These calculated values have been blurred a little, so none is exact

approximate HSE06 predicts that the H-vacancy pair (Hᵢ–V(Ga)) in gallium nitride GaN has a binding energy (positive if they attract) (Fermi level at mid-gap) of 3.68 eV.